Estimated by a model fitted to DFT

With surrogate HSE06, we obtain for Mo in place of one Ga atom next to a Ga interstitial in β-Ga2O3 (remark: shallow levels aren't counted) a +5/+4 thermodynamic level (from VBM) of 1.17 eV.